Machine-learning estimates, not calculations

According to ML-HSE06, an extra, interstitial fluorine atom beside a vacant carbon site in 3C-SiC has a defect-pair binding energy for v_C(+2) + F_i(+1) → v_C–F_i(+3) of 1.66 eV.

According to surrogate HSE06, a vacancy left by a missing O atom and Ga occupying one In site side by side in cubic In2O3 has a binding energy with pair and constituents neutral of 0.41 eV.